Crystal	Functional	Remark	Work of separation per unit area [J m⁻²]
Pnma PtSi(101) on top of Pnma GdGaO$_3$(100)	ML-r²SCAN+rVV10	this method failed a lab check	1.5